Machine-learning estimates, not calculations

1. 4H-SiC (P63mc), C on Si's site next to interstitial Cr: ML-HSE06 binding energy of the complex (positive if bound) for C_Si (q = 0) + Cr_i (q = +2) -> (C_Si-Cr_i) (q = +2) 1.63 eV
2. cubic boron arsenide, (Mo_B + Si_As) complex: estimated HSE06 (remark: shallow levels aren't counted) transition level ε(0/−) measured from the VBM 1.66 eV
3. magnesium oxide, migration of the Sb interstitial, singly positive: surrogate r2SCAN migration barrier 0.91 eV
4. hafnon (hafnium silicate), (Al_Si + K_Hf) complex: estimated HSE06 binding energy of the complex (positive if bound) for Al_Si (q = -1) + K_Hf (q = -3) -> (Al_Si-K_Hf) (q = -4) -1.14 eV
5. wurtzite ZnO (P63mc), Br on O's site next to N on O's site: estimated HSE06 (remark: shallow levels aren't counted) transition level ε(+/0) measured from the VBM 1.05 eV
6. gallium phosphide, (S_P + Zr_Ga) complex: ML-HSE06 binding energy of the complex (positive if bound) for neutral pair from neutral constituents 0.98 eV
7. 2H-MoS2 (P63/mmc), Si on Mo's site next to Si on Mo's site: ML-HSE06 (remark: shallow levels aren't counted) transition level ε(2−/3−) measured down from the CBM 0.03 eV
8. carbon (Fd-3m), migration of the As_C–V_C pair, diamond-cubic, singly positive: surrogate r2SCAN migration barrier 9 eV
9. hexagonal germanium dioxide, (P_Ge + Se_O) complex: ML-HSE06 binding energy of the complex (positive if bound) for P_Ge (q = +1) + Se_O (q = 0) -> (P_Ge-Se_O) (q = +1) 0.05 eV
10. aluminum arsenide, (Be_Al + F_As) complex: ML-predicted HSE06 (remark: shallow levels aren't counted) transition level ε(+/−) measured down from the CBM 0.7 eV
11. monoclinic zirconia, (Al_Zr + Sn_Zr) complex: ML-predicted HSE06 (remark: shallow levels aren't counted) transition level ε(0/−) measured from the VBM 0.93 eV
12. cubic scandium oxide (Ia-3), (Al_Sc + V_O) complex: estimated HSE06 binding energy of the complex (positive if bound) for Al_Sc (q = -1) + V_O (q = -1) -> (Al_Sc-V_O) (q = -2) 0.17 eV